crystal; space group; system; method; remark; ΔE_f of the defect at midgap under optimal growth conditions for its formation [eV]
Mg2AsN3; Cmc21; interstitial Ba; an ML model of the study of a defect (r2SCAN, against HSE06's band edges, with one trapped carrier's self-interaction removed); further charges may be stable; 7.26